Machine-learning estimates, not calculations

{"compound": "Cs (110) deposited on HfRu (100)", "method": "ML-r2SCAN+rVV10", "work of separation [J/m²]": 1.05}
{"compound": "Pd(111) on NiGe(011) (MnP structure)", "method": "ML-r2SCAN+rVV10", "remark": "this method has passed no lab check, and failed one on pairs that react", "work of separation [J/m²]": 3.36}
{"compound": "Nb (100) deposited on Ti9Se2 (010)", "method": "ML-r2SCAN+rVV10", "work of separation [J/m²]": 3.05}
{"compound": "NiMnSb (111) deposited on CrSBr (001)", "method": "ML-r2SCAN+rVV10", "remark": "this method failed a lab check: work of separation", "work of separation [J/m²]": 0.61}
{"compound": "TaSi2 (0001) deposited on Y4C5 (010)", "method": "ML-r2SCAN+rVV10", "work of separation [J/m²]": 3.16}
{"compound": "Cd(0001) on LaAlO3(10−14) (rhombohedral perovskite structure)", "method": "ML-r2SCAN+rVV10", "remark": "this method failed a lab check: a work of adhesion's change between two substrates", "work of separation [J/m²]": 0.6}
{"compound": "Cu2HgGeS4 (001) deposited on CaF2 (110)", "method": "ML-r2SCAN+rVV10", "work of separation [J/m²]": 0.43}
{"compound": "Pnma NiGe(011) on Cmc21 Cs2Se3(110)", "method": "ML-r2SCAN+rVV10", "remark": "this method failed a lab check: work of separation", "work of separation [J/m²]": 0.64}
{"compound": "NbGe2 (10-10) deposited on YN (100)", "method": "ML-r2SCAN+rVV10", "remark": "this method failed a lab check: work of separation", "work of separation [J/m²]": 1.87}
{"compound": "NdZn (100) deposited on RuSe2 (100)", "method": "ML-r2SCAN+rVV10", "remark": "this method failed a lab check: work of separation", "work of separation [J/m²]": 2.98}
{"compound": "Fm-3m Au(111) on P4/mmm TaRu(111)", "method": "ML-r2SCAN+rVV10", "work of separation [J/m²]": 3.42}
{"compound": "Co2MnAl (100) deposited on Ag (111)", "method": "ML-r2SCAN+rVV10", "work of separation [J/m²]": 2.77}
{"compound": "BaI2 (100) deposited on Na2PtO2 (011)", "method": "ML-r2SCAN+rVV10", "work of separation [J/m²]": 0.35}
{"compound": "LuRh2 (110) deposited on Sc2S3 (001)", "method": "ML-r2SCAN+rVV10", "remark": "this method failed a lab check: work of separation", "work of separation [J/m²]": 1.98}
{"compound": "InTe (100) deposited on ScSe (100)", "method": "ML-r2SCAN+rVV10", "work of separation [J/m²]": 0.76}
{"compound": "Cu (100) deposited on BaCl2 (100)", "method": "ML-r2SCAN+rVV10", "remark": "this method failed a lab check: work of separation", "work of separation [J/m²]": 0.59}
{"compound": "MgCl2 (0001) deposited on CaAgAs (0001)", "method": "ML-r2SCAN+rVV10", "work of separation [J/m²]": 0.27}
{"compound": "I-42d CuInSe2(101) on I-42d ZnGeAs2(101)", "method": "ML-r2SCAN+rVV10", "work of separation [J/m²]": 0.87}
{"compound": "HfSiO4 (100) deposited on Ca3SiO (110)", "method": "ML-r2SCAN+rVV10", "work of separation [J/m²]": 1.09}
{"compound": "cubic C (111) deposited on SiO2 (101) [I-42d]", "method": "ML-r2SCAN+rVV10", "work of separation [J/m²]": 2.53}
{"compound": "CoPt (100) deposited on MoC (11-20)", "method": "ML-r2SCAN+rVV10", "work of separation [J/m²]": 3.92}
{"compound": "P6/mmm YSi2(10-10) on Fm-3m Au(111)", "method": "ML-r2SCAN+rVV10", "work of separation [J/m²]": 2.22}
{"compound": "Sr2Ru3O10 (10-1) deposited on CaHI (001)", "method": "ML-r2SCAN+rVV10", "remark": "this method failed a lab check: work of separation", "work of separation [J/m²]": 0.44}
{"compound": "CuSe2 (010) deposited on Pt (111)", "method": "ML-r2SCAN+rVV10", "work of separation [J/m²]": 1.86}
{"compound": "TaN (11-20) [P-6m2] deposited on NiB (110)", "method": "ML-r2SCAN+rVV10", "work of separation [J/m²]": 3.74}
{"compound": "Fm-3m Rh(110) on R-3m RbDyO2(10-14)", "method": "ML-r2SCAN+rVV10", "remark": "this method failed a lab check: work of separation", "work of separation [J/m²]": 1.56}
{"compound": "Pm-3n Nb3Ge(100) on P21/m PbTi3O7(100)", "method": "ML-r2SCAN+rVV10", "remark": "this method failed a lab check: work of separation", "work of separation [J/m²]": 2.11}
{"compound": "YSb (100) deposited on Rb2SnCl6 (100)", "method": "ML-r2SCAN+rVV10", "remark": "this method failed a lab check: work of separation", "work of separation [J/m²]": 0.23}
{"compound": "Pt3Si (110) deposited on YCrO3 (110)", "method": "ML-r2SCAN+rVV10", "remark": "this method failed a lab check: work of separation", "work of separation [J/m²]": 2.21}
{"compound": "YCu5 (0001) deposited on Se (10-10)", "method": "ML-r2SCAN+rVV10", "remark": "this method failed a lab check: work of separation", "work of separation [J/m²]": 2.94}
{"compound": "FePt (001) deposited on GaAs (110)", "method": "ML-r2SCAN+rVV10", "remark": "this method failed a lab check: work of separation", "work of separation [J/m²]": 2.87}
{"compound": "P212121 KAs(001) on I4/mmm Ca4Sb2O(001)", "method": "ML-r2SCAN+rVV10", "work of separation [J/m²]": 0.46}